# Values estimated by a neural network for real and hypothetical materials

Q: What does ML-r2SCAN+rVV10 give for BiAsCl4F4 (P1)?
A: The CBM effective mass is 1.8 m₀.

Task: estimate the ML-r2SCAN result for ScMnCo4Al2 (P4/mmm).
Answer: ΔEf -0.4 eV/atom

Q: What does ML-r2SCAN give for a-Fe0.56B0.18Nb0.16Co0.1 (remark: a learned potential made the glass)?
A: The per-atom formation energy is 0.0 eV/atom.

Q: What does ML-r2SCAN+rVV10 with HSE06 band edges give for monolayer GaTe on ZrC(100) (remark: this method failed a lab check)?
A: The n-SBH is 0.5 eV.

Task: estimate the ML-r2SCAN+rVV10 result for BiAs3S6 (P21/m).
Answer: effective mass of a hole (m*h) 1.1 m₀

Task: estimate the ML-r2SCAN result for amorphous Sc20Se80 (remark: a learned potential made the glass).
Answer: static k value 13

Task: estimate the ML-r2SCAN+rVV10 result for In7GaAs8 (F-43m).
Answer: bulk modulus 61 GPa

Q: What does ML-HSE06 give for Li4Gd2Mg5Zn3Cd6O30 (P-1)?
A: The estimated band gap is 3.7 eV.

Q: What does an ML model of the study of a defect (r2SCAN, against HSE06's band edges) give for substitutional Ca on the Ba site (Ca_Ba) in Ba5Ge2N6 (P212121) (remark: further charges may be stable)?
A: The ΔHf of the defect at EF = E_VBM + Eg/2 in its most favorable growth limit is 0.3 eV.

Q: What does ML-r2SCAN+rVV10 give for P2/c LuTaO4(010) on I-42d CuBSe2(110) (remark: this method failed a lab check)?
A: The work of separation (WoS) is 0.4 J/m².

Task: estimate the ML-r2SCAN result for crystalline NbPtC2 on amorphous HfO2 (remark: a learned potential made the glass).
Answer: ideal work of separation with unrelaxed surfaces 1.6 J/m²

Q: What does ML-r2SCAN give for the (102) facet of CaBi2Te3Se (P21/c)?
A: The IP is 5.1 eV.